Approximate values from a learned model:

We ran ML-DFT (r2SCAN) on Sr2PtRhW2 [Pmmm] and found that its predicted band gap E_g is 0.0 eV.
When a neutral O vacancy in NaCuO2 [Pmmn] (O-rich) is calculated with ML-r2SCAN+U, the formation energy E_f is 1.8 eV.